{"formula": "amorphous Y0.9N0.1O1.5/GaN insulator-semiconductor interface", "xc": "ML-r2SCAN with hybrid band edges", "remark": "a learned potential made the glass; this method failed a lab check", "CBO (Y0.9N0.1O1.5 relative to GaN) [eV]": 1.44}
{"formula": "amorphous Y1O1.29N0.14 on GaN", "xc": "ML-r2SCAN with hybrid band edges", "remark": "a learned potential made the glass; this method failed a lab check", "CBO (Y1O1.29N0.14 relative to GaN) [eV]": 1.22}
{"formula": "amorphous Ba0.9Ti0.1O1.1/InGaAs2 insulator-semiconductor interface", "xc": "ML-r2SCAN with hybrid band edges", "remark": "a learned potential made the glass; this method failed a lab check", "CBO (Ba0.9Ti0.1O1.1 relative to InGaAs2) [eV]": 1.95}
{"formula": "amorphous P0.6Mg0.4Se1.9/InAlAs2 insulator-semiconductor interface", "xc": "ML-r2SCAN with hybrid band edges", "remark": "a learned potential made the glass; this method failed a lab check", "CBO (P0.6Mg0.4Se1.9 relative to InAlAs2) [eV]": 1.35}
{"formula": "amorphous Sc0.6Si0.4O0.38N0.88/monolayer WSe2 insulator-semiconductor interface", "xc": "ML-r2SCAN with hybrid band edges", "remark": "a learned potential made the glass; this method failed a lab check", "CBO (Sc0.6Si0.4O0.38N0.88 relative to WSe2) [eV]": 1.28}
{"formula": "amorphous Si0.9B0.1O0.78N0.78 on GaN", "xc": "ML-r2SCAN with hybrid band edges", "remark": "a learned potential made the glass; this method failed a lab check", "CBO (Si0.9B0.1O0.78N0.78 relative to GaN) [eV]": 3.19}
{"formula": "amorphous Si0.7B0.3O1.85/GaN insulator-semiconductor interface", "xc": "ML-r2SCAN with hybrid band edges", "remark": "a learned potential made the glass; this method failed a lab check", "CBO (Si0.7B0.3O1.85 relative to GaN) [eV]": 4.30}
{"formula": "amorphous BeO/SiGe3 insulator-semiconductor interface", "xc": "ML-r2SCAN with hybrid band edges", "remark": "a learned potential made the glass; this method failed a lab check", "CBO (BeO relative to SiGe3) [eV]": 3.86}
{"formula": "amorphous GaScO3 on monolayer MoS2", "xc": "ML-r2SCAN with hybrid band edges", "remark": "a learned potential made the glass; this method failed a lab check", "CBO (GaScO3 relative to MoS2) [eV]": 1.72}
{"formula": "amorphous Ti0.6Ta0.4O2.2/InGaAs2 insulator-semiconductor interface", "xc": "ML-r2SCAN with hybrid band edges", "remark": "a learned potential made the glass; this method failed a lab check", "CBO (Ti0.6Ta0.4O2.2 relative to InGaAs2) [eV]": 1.66}
{"formula": "amorphous Hf0.8Sn0.2O1.45N0.36 on Ge", "xc": "ML-r2SCAN with hybrid band edges", "remark": "a learned potential made the glass; this method failed a lab check", "CBO (Hf0.8Sn0.2O1.45N0.36 relative to Ge) [eV]": 1.55}
{"formula": "amorphous Tm2O3/Ge7Sn insulator-semiconductor interface", "xc": "ML-r2SCAN with hybrid band edges", "remark": "a learned potential made the glass; this method failed a lab check; 4f levels left out", "CBO (Tm2O3 relative to Ge7Sn) [eV]": 3.02}
{"formula": "amorphous Al0.7Nb0.3O1.8/monolayer MoS2 insulator-semiconductor interface", "xc": "ML-r2SCAN with hybrid band edges", "remark": "a learned potential made the glass; this method failed a lab check", "CBO (Al0.7Nb0.3O1.8 relative to MoS2) [eV]": 1.32}
{"formula": "amorphous Er0.6Si0.4N1.13/4H-SiC insulator-semiconductor interface", "xc": "ML-r2SCAN with hybrid band edges", "remark": "a learned potential made the glass; this method failed a lab check; 4f levels left out", "CBO (Er0.6Si0.4N1.13 relative to 4H-SiC) [eV]": 0.24}
{"formula": "amorphous Nb2Si2O9/monolayer MoS2 insulator-semiconductor interface", "xc": "ML-r2SCAN with hybrid band edges", "remark": "a learned potential made the glass; this method failed a lab check", "CBO (Nb2Si2O9 relative to MoS2) [eV]": 0.86}
{"formula": "amorphous Ho0.9Si0.1O1.55/SiGe insulator-semiconductor interface", "xc": "ML-r2SCAN with hybrid band edges", "remark": "a learned potential made the glass; this method failed a lab check; 4f levels left out", "CBO (Ho0.9Si0.1O1.55 relative to SiGe) [eV]": 2.15}
{"formula": "amorphous Sc0.8Ti0.2O1.6/monolayer WSe2 insulator-semiconductor interface", "xc": "ML-r2SCAN with hybrid band edges", "remark": "a learned potential made the glass; this method failed a lab check", "CBO (Sc0.8Ti0.2O1.6 relative to WSe2) [eV]": 1.40}
{"formula": "amorphous AlTaO4/Ge insulator-semiconductor interface", "xc": "ML-r2SCAN with hybrid band edges", "remark": "a learned potential made the glass; this method failed a lab check", "CBO (AlTaO4 relative to Ge) [eV]": 2.15}
{"formula": "amorphous Ga0.9Nb0.1O1.6/4H-SiC insulator-semiconductor interface", "xc": "ML-r2SCAN with hybrid band edges", "remark": "a learned potential made the glass; this method failed a lab check", "CBO (Ga0.9Nb0.1O1.6 relative to 4H-SiC) [eV]": -0.67}
{"formula": "amorphous Mg0.9Ge0.1O1.1/SiGe insulator-semiconductor interface", "xc": "ML-r2SCAN with hybrid band edges", "remark": "a learned potential made the glass; this method failed a lab check", "CBO (Mg0.9Ge0.1O1.1 relative to SiGe) [eV]": 1.61}
{"formula": "amorphous Hf0.9Ti0.1O2 on Ge", "xc": "ML-r2SCAN with hybrid band edges", "remark": "a learned potential made the glass; this method failed a lab check", "CBO (Hf0.9Ti0.1O2 relative to Ge) [eV]": 2.30}
{"formula": "amorphous Ge0.6Mg0.4O1.6/4H-SiC insulator-semiconductor interface", "xc": "ML-r2SCAN with hybrid band edges", "remark": "a learned potential made the glass; this method failed a lab check", "CBO (Ge0.6Mg0.4O1.6 relative to 4H-SiC) [eV]": 0.05}
{"formula": "amorphous HfO2/SiGe insulator-semiconductor interface", "xc": "ML-r2SCAN with hybrid band edges", "remark": "a learned potential made the glass; this method failed a lab check", "CBO (HfO2 relative to SiGe) [eV]": 2.03}
{"formula": "amorphous Fe2P2O7/SiGe insulator-semiconductor interface", "xc": "ML-r2SCAN with hybrid band edges", "remark": "a learned potential made the glass; this method failed a lab check", "CBO (Fe2P2O7 relative to SiGe) [eV]": 2.66}